Surrogate-model predictions

Zr5Te4(110)/KLaS2(10-14) interface | ML-predicted r2SCAN+rVV10 (remark: this method failed a lab check: work of separation) | ideal work of separation (W_sep): 0.53 J m-2
ZnTe(110)/Ba3W2O9(01-12) interface | ML-predicted r2SCAN+rVV10 | ideal work of separation (W_sep): 0.5 J m-2
cubic LaAlO3(100)/CaWO4(001) interface | ML-predicted r2SCAN+rVV10 | ideal work of separation (W_sep): 1.6 J m-2
In(110)/Ho(10-11) interface | ML-predicted r2SCAN+rVV10 | ideal work of separation (W_sep): 2.33 J m-2
CsS(011)/GeS(100) interface | ML-predicted r2SCAN+rVV10 | ideal work of separation (W_sep): 0.26 J m-2
Pbam Ru5Si3(010) on Fm-3m PbS(111) | ML-predicted r2SCAN+rVV10 (remark: this method failed a lab check: work of separation) | ideal work of separation (W_sep): 1.44 J m-2
TaTe4(100)/KZnF3(110) interface | ML-predicted r2SCAN+rVV10 (remark: this method failed a lab check: work of separation) | ideal work of separation (W_sep): 0.27 J m-2
R-3m Bi(01-12) on Pnma SrCO3(101) | ML-predicted r2SCAN+rVV10 (remark: this method failed a lab check: work of separation) | ideal work of separation (W_sep): 0.24 J m-2
Si2CN4(100)/Cu2O(110) interface | ML-predicted r2SCAN+rVV10 | ideal work of separation (W_sep): 1 J m-2
Cr3C2(101)/hexagonal Si3N4(11-20) interface | ML-predicted r2SCAN+rVV10 (remark: this method failed a lab check: work of separation) | ideal work of separation (W_sep): 4.05 J m-2
SiTe2(01-11)/ScSi(010) interface | ML-predicted r2SCAN+rVV10 | ideal work of separation (W_sep): 1.78 J m-2
Bi2O2Se(103)/BeTe(110) interface | ML-predicted r2SCAN+rVV10 | ideal work of separation (W_sep): 0.7 J m-2
Mo3Te4(10-11)/V3Sn(100) interface | ML-predicted r2SCAN+rVV10 | ideal work of separation (W_sep): 2.15 J m-2
Fd-3m LaPt2(111) on P-3m1 MgCl2(0001) | ML-predicted r2SCAN+rVV10 (remark: this method failed a lab check: work of separation) | ideal work of separation (W_sep): 0.46 J m-2
ScB2(10-11)/Bi2Te2Se(0001) interface | ML-predicted r2SCAN+rVV10 (remark: this method failed a lab check: work of separation) | ideal work of separation (W_sep): 0.86 J m-2
HfH2(101)/SiTe2(0001) interface | ML-predicted r2SCAN+rVV10 | ideal work of separation (W_sep): 1.56 J m-2
ZrPtGe(001)/PtSn(10-11) interface | ML-predicted r2SCAN+rVV10 | ideal work of separation (W_sep): 3.08 J m-2
P42/nmc Nb4O5(100) on Fd-3m ZrW2(110) | ML-predicted r2SCAN+rVV10 | ideal work of separation (W_sep): 4.05 J m-2
CuAl2(211)/Cu(110) interface | ML-predicted r2SCAN+rVV10 | ideal work of separation (W_sep): 3.04 J m-2
Bi2In4S9(001)/SmSI(0001) interface | ML-predicted r2SCAN+rVV10 | ideal work of separation (W_sep): 0.2 J m-2
Pm-3m LaMg(110) on P43212 Cu2S(100) | ML-predicted r2SCAN+rVV10 (remark: this method failed a lab check: work of separation) | ideal work of separation (W_sep): 2.67 J m-2
SiO2(100) (P4_32_12)/Ge2Sb2Te5(0001) interface | ML-predicted r2SCAN+rVV10 | ideal work of separation (W_sep): 0.71 J m-2
Hf(10-10)/Ag(110) interface | ML-predicted r2SCAN+rVV10 | ideal work of separation (W_sep): 2.66 J m-2
P63/mmc Mo2GaC(10-12) on R-3m RbSmO2(0001) | ML-predicted r2SCAN+rVV10 (remark: this method failed a lab check: work of separation) | ideal work of separation (W_sep): 0.56 J m-2